a-Ta0.57Al0.43Ox by ML-HSE06 hybrid DFT (remark: a learned potential made the glass) → predicted gap with tail states 4.82 eV
a-Si0.63Y0.29Ti0.08Ox by ML-r2SCAN meta-GGA (remark: a learned potential made the glass) → predicted gap with tail states 3.52 eV
a-Si0.72Ge0.18S0.1 by ML-r2SCAN+D3 (remark: a learned potential made the glass) → predicted gap without tail states 1.62 eV
amorphous Sb48Ge19S33 by ML-HSE06 hybrid DFT (remark: a learned potential made the glass) → predicted gap without tail states 1.45 eV
amorphous As90Ti10 oxide by ML-r2SCAN meta-GGA (remark: a learned potential made the glass) → predicted gap with tail states 3.16 eV
a-Se0.35Te0.27Si0.23Sb0.15 by ML-HSE06 hybrid DFT (remark: a learned potential made the glass) → predicted gap without tail states 2.06 eV
amorphous Ta58Si27Sc15 oxide by ML-HSE06 hybrid DFT (remark: a learned potential made the glass) → predicted gap with tail states 4.88 eV
a-Si0.44S0.32As0.24 by ML-HSE06 hybrid DFT (remark: a learned potential made the glass) → predicted gap without tail states 2.41 eV
amorphous silicon lanthanum scandium oxynitride (Si0.43La0.34Sc0.23O1.044N0.447) by ML-r2SCAN meta-GGA (remark: a learned potential made the glass) → predicted gap with tail states 3.15 eV
amorphous silicon aluminum oxynitride (Si0.74Al0.26O1.431N0.293) by ML-r2SCAN meta-GGA (remark: a learned potential made the glass) → predicted gap with tail states 4.03 eV
amorphous Ge82Ta18 oxynitride with 40% N by ML-r2SCAN meta-GGA (remark: a learned potential made the glass) → predicted gap with tail states 2.41 eV
amorphous Sb12Ga8Se80 by ML-r2SCAN+D3 (remark: a learned potential made the glass) → predicted gap without tail states 1.16 eV
amorphous Si8Ge7Te85 by ML-HSE06 hybrid DFT (remark: a learned potential made the glass) → predicted gap without tail states 1.28 eV
amorphous As46Mg36La18 oxynitride with 22% N by ML-r2SCAN meta-GGA (remark: a learned potential made the glass) → predicted gap with tail states 2.91 eV
a-Te0.62Ga0.2Se0.18 by ML-r2SCAN+D3 (remark: a learned potential made the glass) → predicted gap without tail states 0.99 eV
amorphous La58Se42 oxynitride with 24% N by ML-r2SCAN meta-GGA (remark: a learned potential made the glass) → predicted gap with tail states 2.70 eV